At the ML model of an optimally tuned hybrid with spin-orbit coupling level, Sr4Al2B4O13 (C2) shows an estimated band gap of 8.01 eV.

At the ML-HSE level, Sc4TiO4Se4 (C2/m) shows an estimated band gap of 0.54 eV.

According to ML-HSE, RbLiRe2O8 (P21/c) has an estimated band gap of 5.65 eV.

At the ML-HSE level, Ba3Cr2SnO9 (P-3m1) shows an estimated band gap of 1.56 eV.

At the ML-HSE level, Sr2IrTaO6 (P31) shows an estimated band gap of 3.36 eV.

According to ML-GW (G0W0 from r2SCAN), Ba4Ti3O10 (I4/mmm) has an estimated band gap of 3.53 eV.

At the ML-HSE level, BeGa2PoSe6 (C2/c) shows an estimated band gap of 1.74 eV.

According to ML-HSE, Ni5Sn3Hg2Pd5Rh5 (P4/mmm) has an estimated band gap of 0.00 eV.

At the ML-HSE level, K3Sb2O6 (P-1) shows an estimated band gap of 3.10 eV.

According to ML-HSE, BaAuScTe3 (P21/m) has an estimated band gap of 0.65 eV.

According to ML-HSE, RbBiP2S6 (P-31c) has an estimated band gap of 2.97 eV.

According to ML-HSE, Sr2Ca3Si13O31 (P2/m) has an estimated band gap of 6.42 eV.